Estimated by a model fitted to DFT

estimated r²SCAN+rVV10 run on V6Si5(010)/TiSi(110) finished: separation work = 4.6 J/m2